Compound & Space group & Case & Functional & Result \\
\hline
Na$_{3}$Sr$_{7}$Y$_{4}$Bi$_{3}$Se$_{19}$ & No. 4 & temperature: 300 & ML-r²SCAN+rVV10 & κ$_{L}$ (avg., isotopically pure, 300 K, r2SCAN-BTE) 1.37 W/(m·K) \\
NaO$_{2}$ (sodium superoxide) & No. 61 & - & ML-r²SCAN & κ$_{L}$ (avg., isotopically pure, 300 K, r2SCAN-BTE) 2.05 W/(m·K) \\
BaSrGe$_{2}$O$_{5}$ & No. 14 & evaluated at temperature T = 300 K & ML-r²SCAN+U & phonon thermal conductivity of the isotopically pure crystal 1.92 W/(m·K) \\
Rb$_{2}$CeAcSe$_{4}$ & No. 10 & evaluated at temperature T = 300 K & ML-r²SCAN+rVV10 & phonon thermal conductivity of the isotopically pure crystal 2.43 W/(m·K) \\
Al$_{2}$Se$_{2}$S & No. 9 & evaluated at temperature T = 300 K & ML-r²SCAN+rVV10 & phonon thermal conductivity of the isotopically pure crystal 6.7 W/(m·K) \\
Ca3MgRh2O6F2 & P-1 & at 300 K & ML-r²SCAN & phonon thermal conductivity of the isotopically pure crystal 4.7 W/(m·K) \\
Zn3CrN4 & Pmn21 & at 300 K & ML-r²SCAN & phonon thermal conductivity of the isotopically pure crystal 28.8 W/(m·K) \\
KGe$_{3}$P$_{3}$ & No. 26 & evaluated at temperature T = 300 K & ML-r²SCAN & phonon thermal conductivity of the isotopically pure crystal 3.4 W/(m·K) \\